1. tetragonal AgCdLiSiTe4 in I-4: ML-HSE06+D3 total magnetic moment per atom 0.000 μB/atom
2. rhombohedral Ga7Ge4InYb2 in R3: ML-r²SCAN rms band velocity at the Fermi level 4.24 ×10⁵ m/s
3. orthorhombic BaGd2O4 in Cmcm, at 300 K: ML-r²SCAN coherences' conductivity κ_C as a percentage of total lattice thermal conductivity 5.0
4. monoclinic Ni3Sn4(100)/tetragonal AlInP2(100) [zincblende (110)]: ML-r2SCAN+rVV10 dipole potential step across the interface -0.58 eV
5. hexagonal MoPdPt3Rh9Y3 in P-62m: ML-r²SCAN C33 316 GPa
6. monoclinic O5PdS in C2/c: ML-r2SCAN+U universal anisotropy 3.7
7. monoclinic ordered Mg0.7Zn0.3 in C2/m: ML-r²SCAN Im ε_inter at ħω = 5 eV 0.91
8. monoclinic Ca2GaGeP in P2_1/m: ML-r2SCAN+rVV10 rms band velocity at the Fermi level 2.65 ×10⁵ m/s
9. LaBi2O4F in P-1, at 300 K: ML-r²SCAN heat-capacity-weighted anharmonic phonon linewidth as a percentage of frequency 5.54
10. tetragonal AuSc2VZn6Zr4 in P4/mmm: ML-r²SCAN C11 158 GPa
11. orthorhombic Cs2P2S6 in Immm: ML-r2SCAN+rVV10 shifted to the HSE06 gap optical anisotropy Δn in the long-wavelength limit 0.176
12. monoclinic Ag2CdGeS2Te2 in C2: ML-r2SCAN+rVV10 and r2SCAN highest thickness coupling coefficient k_t² 0.90 %
13. P4/nmm TaMoN(001) on I41md NbP(001): ML-r2SCAN+rVV10 shortest interatomic distance across the interface 2.22 Å
14. Cs2Rb3Mn3Br9F5 in P4/m: ML-r2SCAN+U log-log slope of magnetic moment versus volume 0.10
15. MgPd4SnAs2 in P4/mmm: ML-r²SCAN v_m 1.80 km s⁻¹
16. tetragonal Ag14In22Ir7Tl2Y21 in I-4: ML-r²SCAN Im ε_inter at ħω = 5 eV 6.71
17. Be2MnAlO5 in Ima2, at 300 K: ML-r2SCAN+U phonon frequency at which cumulative κ_lat reaches 90% of the total 316 cm^-1
18. V3IrSn2 in Imma: ML-r²SCAN μ_0M_s 0.001 T
19. tetragonal Ca4OSb2 in I4/mmm: ML-r2SCAN+rVV10 C12 31 GPa
20. orthorhombic GaLa3Se6 in Cmc2_1: ML-r2SCAN+rVV10 Poisson's ratio (μ) 0.317
21. CaTi2VN4 in P2/c: ML-r²SCAN energy gain of the FM state over the most stable alternative spin configuration -116 meV per magnetic atom
22. triclinic Ni7Pt4 in P-1: ML-r²SCAN solar absorptance at zero transmittance 27.9 %
23. a-Si0.83Al0.17O1.393N0.348: ML-r2SCAN+rVV10 (remark: a learned potential made the glass) average cation coordination 4.01
24. tetragonal AuIn12Sn3 in P4/mmm: ML-r²SCAN Im ε_inter at ħω = 2 eV 18.5